Surrogate-model predictions

tetragonal FePt(100)/hexagonal Pt2Ge(11-21) / ML-r²SCAN+rVV10 / work of separation W_sep: 3.5 J m-2
δ-Ni2Si(001)/C15 YNi2(100) / ML-r²SCAN+rVV10 / work of separation W_sep: 3.6 J m-2
P4132 Nb3Al2C(100) on Pm-3m CoAl(110) / ML-r²SCAN+rVV10 / work of separation W_sep: 3.7 J m-2
tetragonal TiGa3(001)/corundum-type Mg4Nb2O9(0001) / ML-r²SCAN+rVV10 (remark: this method failed a lab check: work of separation) / work of separation W_sep: 0.8 J m-2
trigonal TiSe2(0001)/cubic RuAl(111) / ML-r²SCAN+rVV10 / work of separation W_sep: 2.1 J m-2
bcc Nb(100)/orthorhombic IrSi(101) / ML-r²SCAN+rVV10 / work of separation W_sep: 4.3 J m-2
cubic ScS(100)/tetragonal HfSiS(001) / ML-r²SCAN+rVV10 / work of separation W_sep: 1.3 J m-2
cubic Fe(110)/trigonal BaMg2Sb2(0001) / ML-r²SCAN+rVV10 (remark: this method failed a lab check: work of separation) / work of separation W_sep: 1.8 J m-2
orthorhombic BaPd(010)/CsCl-type NdZn(110) / ML-r²SCAN+rVV10 / work of separation W_sep: 1.1 J m-2
hcp Os(10-10)/rhombohedral Sb2Te3(0001) / ML-r²SCAN+rVV10 (remark: this method failed a lab check: work of separation) / work of separation W_sep: 1.8 J m-2
TiSi2(001) [Fddd]/fcc Co(100) / ML-r²SCAN+rVV10 / work of separation W_sep: 4.9 J m-2
hexagonal Ru(10-11)/zircon-type GdVO4(110) / ML-r²SCAN+rVV10 (remark: this method failed a lab check: work of separation) / work of separation W_sep: 1.5 J m-2
TiAl(101) on TiC(110) (rock salt structure) / ML-r²SCAN+rVV10 (remark: this method has passed no lab check, and failed one on pairs that react) / work of separation W_sep: 4.5 J m-2
hexagonal C(0001)/cubic GeTe(100) / ML-r²SCAN+rVV10 (remark: this method failed a lab check: work of separation) / work of separation W_sep: 0.3 J m-2
CsCl-type HoHg(100)/tetragonal RuIn3(001) / ML-r²SCAN+rVV10 (remark: this method failed a lab check: work of separation) / work of separation W_sep: 2.8 J m-2
interface between Sr(001) and rhombohedral trifluoride-structured AlF3(11−20) / ML-r²SCAN+rVV10 (remark: this method failed a lab check: a work of adhesion's change between two substrates) / work of separation W_sep: 0.6 J m-2
orthorhombic Ru5Si3(010)/hexagonal TiB2(0001) / ML-r²SCAN+rVV10 / work of separation W_sep: 5.8 J m-2
monoclinic TaS3(10-2)/hexagonal Hf(10-10) / ML-r²SCAN+rVV10 / work of separation W_sep: 3.4 J m-2
cubic CoAl(111)/cubic NiAl(111) / ML-r²SCAN+rVV10 / work of separation W_sep: 6.1 J m-2
interface between Pd(111) and B-type pentoxide-structured Ta2O5(111) / ML-r²SCAN+rVV10 (remark: this method failed a lab check: a work of adhesion's change between two substrates) / work of separation W_sep: 1.1 J m-2
Pm-3m HoHg(100) on P42/nmc ZrO2(001) / ML-r²SCAN+rVV10 (remark: this method failed a lab check: work of separation) / work of separation W_sep: 2.8 J m-2
tetragonal HfH2(112)/tetragonal Fe2B(001) / ML-r²SCAN+rVV10 / work of separation W_sep: 3 J m-2
P21/c As2Se3(010) on R-3m NaInSe2(10-14) / ML-r²SCAN+rVV10 / work of separation W_sep: 0.3 J m-2
P21/m HfS3(001) on I-42d SiO2(001) / ML-r²SCAN+rVV10 / work of separation W_sep: 0.3 J m-2